Estimated by a model fitted to DFT

Q: What does ML-estimated HSE06 give for the complex formed by interstitial Li and a Ta substitutional on Hf in monoclinic hafnium(IV) oxide (remark: shallow levels aren't counted)?
A: The (+1/0) defect level above the top of the valence band is 4.78 eV.